Neural-network predictions for known or invented materials

formula	space group	method	log moment slope with log volume
TaMn2Pt9	Pc	ML-r²SCAN	0.41
Cu4CoZn2S7	C2	ML-r²SCAN	0.61
CCoCuHf2	P4/mmm, no. 123	ML-r²SCAN	1.95
spiroffite-type Co2O8Te3	-	ML-r²SCAN+U	0.00
As2H8MoNi2O8	P4bm, no. 100	ML-r²SCAN+U+rVV10	0.01
As3CuGeSi3	R3m, no. 160	ML-r²SCAN	0.93
CuO6Sc2Sn	P-1, no. 2	ML-r²SCAN	0.06
NiRh4Cu3	I4/mmm	ML-r²SCAN	1.81